Estimated by a model fitted to DFT

We ran estimated HSE06 on Ru on C's site next to interstitial Na in 4H-SiC (remark: shallow levels aren't counted) and found that its transition level above valence band (+1/0) is 2.18 eV. We ran estimated HSE06 on a nearest-neighbor pair of a vacant In site and Zn at an In site in bixbyite In2O3 (space group Ia-3) (remark: shallow levels aren't counted) and found that its transition level for -1/-4 relative to the VBM is 2.58 eV. We ran ML-estimated HSE06 on the Cu_Ge-S_O complex in rutile GeO2 (space group P42/mnm) (remark: shallow levels aren't counted) and found that its location of ε(+1/-1) above the valence band edge is 1.66 eV. We ran ML-HSE06 on interstitial Co next to interstitial Co in monoclinic HfO2 (remark: shallow levels aren't counted) and found that its transition level for +1/0 relative to the VBM is 4.07 eV. When C on Zr's site next to Re on Hf's site in HfZrO4 (space group Pc) (an ordered alloy) is calculated with estimated HSE06 (remark: shallow levels aren't counted), the transition level above valence band (+4/+3) is 0.37 eV. When interstitial N next to interstitial Na in alpha-quartz SiO2 is calculated with ML-HSE06 (remark: shallow levels aren't counted), the 0/-2 level relative to the VBM is 7.56 eV. We ran ML-estimated HSE06 hybrid DFT on Zr on Zn's site next to interstitial vanadium (V, which isn't a vacancy) in wurtzite ZnO (space group P63mc) (remark: shallow levels aren't counted) and found that its (+/2+) CTL above the VBM is 2.35 eV. When substitutional P on the Si site and Ca on the Si sublattice on neighbouring sites in β-Si3N4 is calculated with ML-estimated HSE06 (remark: shallow levels aren't counted), the location of ε(-1/-3) above the valence band edge is 4.95 eV.